Properties predicted by machine learning for possibly hypothetical materials.

compound	space group	functional	r²SCAN orientation-averaged coefficient of linear thermal expansion at 300 K [10⁻⁶/K]
P (phosphorus)	R$\bar{3}$m	ML-r2SCAN+rVV10, quasi-harmonic to first order	12.6